Estimates, from a fitted model

Columns: ML-estimated energy gap [eV]; ML-estimated volume modulus [GPa]; ML-estimated Debye temperature θ_D [kelvin]; ML-estimated formation enthalpy [eV/atom]
Ta6Ba4SO22 = 3.8, 118, 364, -3.10
Pb0.83Ag0.17Se = 0.41, 49.3, 158, -0.42
GeAs2S7 = 2.5, 12.9, 208, -0.20
Ce1.9Eu0.1O3 = 2.7, 117, 361, -3.77
Ca3Er2P4Se16 = 2.0, 35.0, 206, -1.04
SiInAgS4 = 2.9, 39.6, 237, -0.69
Ga2Cu2Sr3Se8 = 1.8, 46.2, 225, -1.28
Al0.1Cd0.9Sb0.15Te0.85 = 1.3, 40.7, 165, -0.46
K2InGaSe4 [I4/mcm] = 2.6, 23.4, 189, -1.08
Sr0.14Zn0.86TiO3 = 3.2, 195, 582, -2.80
In2Mg3Cs2Te6Se = 2.1, 18.8, 145, -0.97
Ag1.6Ba6Sn5.4S16 = 1.9, 38.5, 218, -1.31
Cd7Cs19Sr4H19S19N4 = 2.9, 20.3, 167, -0.91
Zn0.02Cu0.98Bi2O4 = 1.6, 61, 247, -1.19
Ca0.8Zn1.2InSbO6 = 3.5, 159, 459, -2.10
Ti0.12V0.88IrSb = 0.41, 158, 275, -0.42